Provenance: each value below was estimated by a machine-learned model emulating the named method, and none was calculated or measured. Some random noise has been added.

The ML-r²SCAN number for the best-site segregation energy (interface minus semiconductor interior) of carbon on a host lattice site at the interface that Ge(001) forms with Nb5Si3 (remark: an idealized interface) is -2.3 eV.
Property: best-site segregation energy; system: the beryllium-on-Si substitution at the plane of contact between Hf5Si3 (Mn5Si3 type) and Si(111) (remark: an idealized interface); ML-r²SCAN value: about -1.2 eV.
ML-r²SCAN predicts the relaxed separation work (lower of the values for leaving the impurity on the film or on the substrate) for the Pt(001)/IrO2(110) (rutile type) stack with nitrogen impurities at 8.0e14 cm⁻² between the layers (remark: not checked against measurements) to be about 0.61 J/m^2.
Property: segregation energy (minimum dopant energy over interface sites minus its energy within the semiconductor); system: interstitial scandium at the Zr5Ge3 (Mn5Si3 type)/Si(001) interface (remark: an idealized interface); ML-r²SCAN value: about -3.1 eV.
Turning to a Fe interstitial defect neighboring substitutional Ti (Fe_i–Ti_Si) in diamond cubic elemental silicon (Fd-3m), the ML-HSE pair binding energy (> 0 is attractive) for neutral defects amounts to 1.5 eV.
In this work, the binding energy of the complex (neutral pair from neutral constituents, positive = bound) for interstitial Pd complexed with a P-site vacancy (Pd_i–V_P) in 3C-gallium(III) phosphide at the ML-HSE level is 3.6 eV.
[ML-HSE] The interstitial trapping energy for the complex formed when an interstitial hafnium atom joins the GaV complex in diamond-cubic Ge (Fd-3m) (remark: all defects neutral) is about 2.7 eV.
According to ML-HSE, the full dissociation energy (cost of separating the cluster into a vacancy and individual dopants, all neutral) for a vacancy with one Al and three Te on neighbouring lattice sites in diamond-cubic germanium (Fd-3m) equals about 7.7 eV.
The table lists the ML-HSE overall binding energy for the vacancy-centred Zn2SiV cluster in α-germanium (remark: all defects neutral) as 2.3 eV.
For the dopant segregation energy for manganese at an interstitial site where a-In0.8Nb0.2O1.7 meets Si(001) (remark: an idealized interface; a learned potential made the glass), the ML-r²SCAN value is about -0.1 eV.
Here the association energy (neutral pair from neutral constituents, energy released on pairing) for a germanium dopant on a magnesium site adjacent to a cadmium dopant on a magnesium site in MgO (Fm-3m) is given by ML-HSE as 0.7 eV.
Evaluating the relaxed interfacial work of separation for a layer of Nb(110) on a substrate of NaCl(110) (rock salt type) with an amount of chlorine equivalent to 0.35 ML sandwiched between them (remark: this method failed a lab check: a work of adhesion's change between two substrates) with ML-r2SCAN+rVV10 gives 0.3 J/m^2.
This section concerns substitutional sulfur on the Si site located at the Si(001)/TaGe2 boundary (remark: an idealized interface), whose interfacial dopant segregation energy in ML-r²SCAN is about -2.3 eV.
For a system consisting of the Hf(0001)/Mo-terminated Mo3Si(110) (A15 type) boundary decorated with chlorine at a coverage of 0.91 ML (remark: not checked against measurements), the ML-r²SCAN relaxed separation work is 0.2 J/m^2.
Within the ML-r²SCAN approximation, the segregation energy for a single zinc atom replacing Ge at the junction of Ta and Ge(001) (remark: an idealized interface) takes the value about -1.06 eV.
